Q: What does ML-r²SCAN+rVV10 give for the Ni(100)/monolayer GaTe contact?
A: The unrelaxed work of adhesion is 1.36 J m⁻².

Q: What does ML-r²SCAN+rVV10 give for the TiS2/monolayer MoS2 contact?
A: The unrelaxed work of adhesion is 0.28 J m⁻².

Task: estimate the ML-r²SCAN+rVV10 result for the 1T-TaSe2/monolayer SnSe2 contact.
Answer: unrelaxed work of adhesion 0.25 J m⁻²

Task: estimate the ML-r²SCAN+rVV10 result for the Sb(01-12)/monolayer Bi2Se3 contact.
Answer: unrelaxed work of adhesion 0.34 J m⁻²

Task: estimate the ML-r²SCAN+rVV10 result for the Y(10-10)/monolayer h-BN contact.
Answer: unrelaxed work of adhesion 0.82 J m⁻²

Task: estimate the ML-r²SCAN+rVV10 result for the Y(0001)/monolayer PtTe2 contact.
Answer: unrelaxed work of adhesion 2.14 J m⁻²

Task: estimate the ML-r²SCAN+rVV10 result for the TiSe2/monolayer BiOI contact.
Answer: unrelaxed work of adhesion 0.24 J m⁻²

Q: What does ML-r²SCAN+rVV10 give for monolayer PdS2 on Nb(110)?
A: The unrelaxed work of adhesion is 6.21 J m⁻².

Q: What does ML-r²SCAN+rVV10 give for the RhTe2/monolayer TiS3 contact?
A: The unrelaxed work of adhesion is 0.33 J m⁻².

Task: estimate the ML-r²SCAN+rVV10 result for the ZrC(100)/monolayer GaTe contact.
Answer: unrelaxed work of adhesion 0.44 J m⁻²

Q: What does ML-r²SCAN+rVV10 give for the Ti(0001)/monolayer phosphorene contact?
A: The unrelaxed work of adhesion is 5.78 J m⁻².

Task: estimate the ML-r²SCAN+rVV10 result for the VN(100)/monolayer WS2 contact.
Answer: unrelaxed work of adhesion 0.57 J m⁻²

Task: estimate the ML-r²SCAN+rVV10 result for monolayer TiS3 on ZrSiSe.
Answer: unrelaxed work of adhesion 0.31 J m⁻²

Task: estimate the ML-r²SCAN+rVV10 result for the Y(10-10)/monolayer GaTe contact.
Answer: unrelaxed work of adhesion 4.48 J m⁻²

Task: estimate the ML-r²SCAN+rVV10 result for the Mo(110)/monolayer PbI2 contact.
Answer: unrelaxed work of adhesion 2.13 J m⁻²

Q: What does ML-r²SCAN+rVV10 give for the W(110)/monolayer α-In2Se3 (octahedral In down) contact?
A: The unrelaxed work of adhesion is 5.17 J m⁻².

Task: estimate the ML-r²SCAN+rVV10 result for the AuAl2(111)/monolayer SnS contact.
Answer: unrelaxed work of adhesion 1.16 J m⁻²

Task: estimate the ML-r²SCAN+rVV10 result for the Sb(0001)/monolayer ZrS3 contact.
Answer: unrelaxed work of adhesion 0.28 J m⁻²

Task: estimate the ML-r²SCAN+rVV10 result for monolayer MoSi2N4 on NiSi2(111).
Answer: unrelaxed work of adhesion 0.31 J m⁻²

Q: What does ML-r²SCAN+rVV10 give for the Sb(01-12)/monolayer α-In2Se3 (octahedral In down) contact?
A: The unrelaxed work of adhesion is 0.36 J m⁻².

Task: estimate the ML-r²SCAN+rVV10 result for monolayer GaS on VS2.
Answer: unrelaxed work of adhesion 0.26 J m⁻²

Q: What does ML-r²SCAN+rVV10 give for the PtTe/monolayer MoS2 contact?
A: The unrelaxed work of adhesion is 0.33 J m⁻².

Q: What does ML-r²SCAN+rVV10 give for the Cu3Au(111)/monolayer ZrNCl contact?
A: The unrelaxed work of adhesion is 0.35 J m⁻².

Task: estimate the ML-r²SCAN+rVV10 result for the ZrSiTe/monolayer BiOBr contact.
Answer: unrelaxed work of adhesion 0.21 J m⁻²

Q: What does ML-r²SCAN+rVV10 give for the 1T-TaS2/monolayer PdSe2 contact?
A: The unrelaxed work of adhesion is 0.29 J m⁻².

Q: What does ML-r²SCAN+rVV10 give for monolayer h-BN on Ru(10-10)?
A: The unrelaxed work of adhesion is 0.74 J m⁻².

Task: estimate the ML-r²SCAN+rVV10 result for monolayer SnSe2 on TiC(100).
Answer: unrelaxed work of adhesion 0.62 J m⁻²

Q: What does ML-r²SCAN+rVV10 give for monolayer ZrS3 on Ta(110)?
A: The unrelaxed work of adhesion is 5.96 J m⁻².

Task: estimate the ML-r²SCAN+rVV10 result for the Sn(100)/monolayer PtS2 contact.
Answer: unrelaxed work of adhesion 0.49 J m⁻²

Q: What does ML-r²SCAN+rVV10 give for the RuO2(110)/monolayer h-BN contact?
A: The unrelaxed work of adhesion is 0.42 J m⁻².

Task: estimate the ML-r²SCAN+rVV10 result for the TaS2/monolayer MoSi2N4 contact.
Answer: unrelaxed work of adhesion 0.32 J m⁻²

Q: What does ML-r²SCAN+rVV10 give for monolayer WSSe (Se side down) on IrTe2?
A: The unrelaxed work of adhesion is 0.31 J m⁻².